Estimates, from a fitted model

# ML-estimated hardness [GPa]; ML-estimated polycrystalline bulk modulus [GPa]
intermetallic Ni3Au 2.14, 180
Ag7SbS6 0.92, 41.9
samarium europium silver sulfide (SmEuAgS3) 1.88, 57
SbS 1.00, 26.8
iron cobalt aluminum iodide (FeCoAlI) [#225] 4.09, 65
lutetium platinum nitride (Lu2PtN6) 13.4, 205
yttrium calcium chromium oxide (Y0.99Ca0.01CrO3) 13.5, 201
Cd5As3O12Cl 2.81, 85
Na0.03Rb0.97CuZrO3 5.3, 73
As4BiO12Y3 4.55, 80
SbNO [#14] 3.45, 28.1
intermetallic VAl 4.14, 134
HfNb0.8In0.2TiVZr 4.13, 108
Yb3Sc5O12 11.8, 174
gadolinium tantalum oxide (Gd3TaO7) [#225] 8.3, 144
beryllium iron titanium oxide (Be3Fe2Ti6O18) 9.2, 196
terbium zirconium aluminum oxide (Tb0.1Zr0.9AlO3) 18.0, 210
KGa2AsSe2 2.49, 30.8
CTa0.58W0.42 16.0, 359
MnFeAl4SiCo 6.5, 142
ErSi2C2 8.1, 145
GeFe4C4 12.4, 188
Be4CdInBTe8 3.03, 43.3
dysprosium iron boride (DyFeB4) 19.1, 204